Estimates for ideal, clean interfaces

Calculations on Pm-3m YbIn(110) on I4/mcm W2B(001) with ML-predicted r2SCAN+rVV10 yield a work of separation of 3.2 J/m2.
Calculations on AgAlTe2(110) covered by tetragonal PbTiO3(210) with ML-predicted r2SCAN+rVV10 yield a work of separation of 1.03 J/m2.
Calculations on P-3m1 TiSe2(0001) on Pnma ZrGe(010) with ML-predicted r2SCAN+rVV10 yield a work of separation of 1.25 J/m2.
Calculations on Pm-3m HfIr3(111) on Pnnm FeP2(001) with ML-predicted r2SCAN+rVV10 (remark: this method failed a lab check: work of separation) yield a work of separation of 4.5 J/m2.
Calculations on R-3m Bi(01-12) on I4/mmm In(101) with ML-predicted r2SCAN+rVV10 yield a work of separation of 0.78 J/m2.
Calculations on TlCl(100) covered by ScAl3(100) with ML-predicted r2SCAN+rVV10 (remark: this method failed a lab check: work of separation) yield a work of separation of 0.57 J/m2.
Calculations on LiBr(100) covered by NbIr3(110) with ML-predicted r2SCAN+rVV10 (remark: this method failed a lab check: work of separation) yield a work of separation of 1.17 J/m2.
With ML-predicted r2SCAN+rVV10, we obtain for Rh2P(111) covered by ZrGe(010) a work of separation of 3.07 J/m2.
With ML-predicted r2SCAN+rVV10, we obtain for TaN(10-11) (P-6m2) covered by ZrRh3(110) a work of separation of 5.01 J/m2.
With ML-predicted r2SCAN+rVV10, we obtain for P-43m Cu3NbSe4(110) on Cmc21 ZrGeTe4(010) a work of separation of 0.34 J/m2.
With ML-predicted r2SCAN+rVV10, we obtain for TiAl(001) covered by Ta(111) a work of separation of 4.22 J/m2.
Calculations on Tc(0001) covered by YCu5(0001) with ML-predicted r2SCAN+rVV10 yield a work of separation of 3.9 J/m2.
With ML-predicted r2SCAN+rVV10, we obtain for AlGaN2(010) [wurtzite (10-10)] covered by RbHoS2(11-20) a work of separation of 0.95 J/m2.
With ML-predicted r2SCAN+rVV10, we obtain for Pm-3m LaPb3(100) on Fmmm Cs2P3(001) (remark: this method failed a lab check: work of separation) a work of separation of 0.36 J/m2.
Calculations on I4/mmm TaNi2(001) on P6/mmm MgB2(0001) with ML-predicted r2SCAN+rVV10 yield a work of separation of 5.28 J/m2.
Calculations on Ge(100) covered by ErMg(100) with ML-predicted r2SCAN+rVV10 (remark: this method failed a lab check: work of separation) yield a work of separation of 2.72 J/m2.